In5La7Pt4Sr (C2/m) by ML-r2SCAN => plasma frequency 2.27 eV
CoSn2/AlGaSb2 (001) interface by ML-r2SCAN => interface energy 0.59 J/m²
Er2HfSc3Nb2S15 (I4/mmm) by ML-r²SCAN+rVV10 (remark: without LO-TO splitting) => highest zone-center phonon 438 cm⁻¹
BrHRb2S (P21/m), antisite Br on the Rb sublattice, in the growth that favours it most by ML-r²SCAN+rVV10 with HSE06 band edges (remark: further charges may be stable) => formation energy with Fermi level in mid gap 1.78 eV
Mg2NNbO5Si(001) (Pbca) by ML-r2SCAN => ionization energy 6.33 eV
hafnium dodecaboride (HfB12) (Fm-3m), neutral Hf vacancy, Hf-rich by ML-r2SCAN => formation energy 4.52 eV
Al(111) on LaInO3(010) (orthorhombic perovskite structure) by ML-r²SCAN+rVV10 with HSE06 band edges => electron barrier 1.11 eV
C17H13NO4 (P21), (100) surface by ML-r2SCAN => surface energy 0.05 J/m²
YB12/β-Ga2O3 (100) interface by ML-r2SCAN => interface energy -0.70 J/m²
indium tantalate (InTaO4) (C2/m) by ML-r2SCAN => mean lattice thermal conductivity with one isotope of each element at 300 K by the Boltzmann equation in r2SCAN 7.0 W/(m K)
Ag6Sn2Sr (P4/mmm) by ML-r2SCAN => plasma frequency 5.24 eV
Ir3RhSi4 (R3), (2-1-13) surface by ML-r2SCAN => surface energy 1.86 J/m²